All values below are estimates from a machine-learned model of what the named method would give, not calculations or measurements. Some random noise has been added.

System: the 1NN complex of one Te atom in place of a host Si atom with S at an interstitial site in silicon (remark: all defects neutral); functional: surrogate HSE06; binding energy: 0.8 eV.
The association energy (energy released on pairing, with all species neutral) that surrogate HSE06 assigns to a defect pair in silicon with one Mn atom in an interstitial position next to the vanadium-on-Si substitution is about 1.8 eV.
System: one Cl atom in place of a host O atom with a vacancy on the O sublattice as its nearest neighbour in HfSiO4 (I41/amd); functional: surrogate HSE06; binding energy (drop in energy from two distant neutral defects to one neutral pair): 1.4 eV.
The entry for the Na_Sr substitutional defect and an interstitial Ta atom side by side in tetragonal SrTiO3 records the surrogate HSE06 binding energy (cost of moving the two defects far apart, all species neutral) as 5.33 eV.
If surrogate r2SCAN is used for an interstitial Co atom located at the Si(110)/GdSi boundary (remark: an idealized interface), the resulting interfacial segregation energy is -2.6 eV.
Modelling Cu(111) on tugarinovite-type MoO2(-101) with C at a dose of 7.4e14 cm^-2 between them (remark: not checked against measurements) with surrogate r2SCAN, one finds that the work of separation (relaxed separated slabs minus the joined interface, per unit area, with the impurity on its preferred side) is about 0.7 J/m².
Evaluating the pairing energy (isolated neutral defects minus neutral pair, positive if bound) for silicon containing one Pt atom in an interstitial position and Ba on a host lattice site as nearest neighbours with surrogate HSE06 gives about 2.9 eV.
The surrogate r2SCAN prediction for the segregation energy (dopant energy at the best interface site minus that inside the semiconductor) of Sn on the Si sublattice at the interface between MgGa2 and Si(111) (remark: an idealized interface) is -0.3 eV.
Entry for a vacant site bordered by two As and one Mg in substitutional positions in Ge: surrogate HSE06 total binding energy (energy released on assembling the neutral cluster from isolated neutral defects) = 5.05 eV.
For an extra N atom between lattice sites at an interface site in the amorphous Sc0.9Al0.1O1.5/Si(001) stack (remark: an idealized interface; a learned potential made the glass), we find the surrogate r2SCAN minimum segregation energy (interface minus semiconductor interior, at the most favourable site) to be about -2.1 eV.
In the case of the Au_W substitutional defect and substitutional As on the Se site in adjacent positions in the monolayer WSe2 lattice, the binding energy (separated minus paired, all defects neutral) from surrogate HSE06 is 1.0 eV.
The table lists the surrogate r2SCAN film-substrate work of separation (including relaxation, with the impurity remaining on the surface where it is more stable) for In(101) on Ta-ended TaB2(0001) (aluminium diboride structure) with F at a coverage of 1.25 ML between them (remark: not checked against measurements) as 0.41 J/m².
The surrogate HSE06 value of the binding energy (energy released when two neutral defects form a neutral pair) for one Ga atom in place of a host Ge atom paired with a single S interstitial at nearest-neighbour distance in SiGe, ordered as zinc blende (the real alloy is random) is about 0.51 eV.
The surrogate HSE06 value of the binding energy (drop in energy from two distant neutral defects to one neutral pair) for substitutional Si on the O site and an interstitial Co atom side by side in quartz-type GeO2 is 4.8 eV.
Entry for In0.5Ga0.5As, with In and Ga in alternate (001) planes (the real alloy is mostly random) in which the V_In defect has captured an extra Al atom between lattice sites: surrogate HSE06 defect binding energy (pair and separate parts all uncharged, positive means bound) = 4.07 eV.
